non-crystalline Ni0.73Cu0.11B0.06P0.1 by ML-r2SCAN (remark: a learned potential made the glass) -> density 8.4 g/cm³
FeS5O16 (No. 3) by ML-r2SCAN+U (remark: without LO-TO splitting) -> highest zone-center phonon 1422 cm-1
C10H10N4O (No. 2) by ML-r2SCANh (remark: without LO-TO splitting) -> highest zone-center phonon 3298 cm-1
LaWMoSi2C (No. 47), (101)-oriented surface by ML-r2SCAN -> work function 3.5 eV
CaMg3Ta2N6 (No. 12) by ML-r2SCAN -> shear modulus 144 GPa
BaPtIn (Pnma) by ML-r2SCAN -> estimated band gap 0.0 eV
AlSb0.375P0.625/Ge0.5625Si0.4375 interface (substrate: Ge(001)) by ML-HSE06 with spin–orbit coupling (remark: this method failed a lab check) -> electron barrier from the first layer into the second -0.1 eV
Na2Sr(ZrO3)2 (No. 166) by ML-r2SCAN -> estimated band gap 4.2 eV
WC(10-10)/Bi2Te2Se(0001) stack by ML-r2SCAN+rVV10 (remark: this method failed a lab check) -> work of separation 0.4 J/m²
BaBi4Ti4O15 (No. 8) by ML-HSE06 -> static dielectric constant 70
Ag2FeAlO4 (No. 164) by ML-HSE06 -> electronic permittivity 5.6
Sr4Nb2WO12 (No. 160) by ML-r2SCAN -> static dielectric constant 73
Pt alloyed with Pb (T = 850 K) by ML-r2SCAN -> free energy of segregation to grain boundaries -0.5 eV
LaYCuSi3 (No. 69) by ML-r2SCAN (remark: without LO-TO splitting) -> highest zone-center phonon 443 cm-1
Ga0.5Al0.5Sb/Ge0.4375Si0.5625 interface (substrate: InAs(001)) by ML-HSE06 with spin–orbit coupling (remark: this method failed a lab check) -> electron barrier from the first layer into the second -1.1 eV
I in Au at 750 K by ML-r2SCAN -> free energy of segregation to grain boundaries -0.7 eV